Estimated by a model fitted to DFT

* CdTe, nearest-neighbor Ge_Cd–Zr_Cd pair: ML-HSE06 binding energy E_b for E_F at the CBM (positive = bound) 0.27 eV